Estimated by a model fitted to DFT

formula  space group  system  functional  remark  result
rutile SnO2  P42/mnm  nearest-neighbor pair of Ti on the Sn site and S on the O site  ML-estimated HSE06  shallow levels aren't counted  transition level above valence band (+2/0) 1.52 eV
alpha-Al2O3  R-3c  Cu at an interstitial site with a vacancy on the Al sublattice as its nearest neighbour  surrogate HSE06  shallow levels aren't counted  ε(+2/+1) referenced to the valence band edge 0.66 eV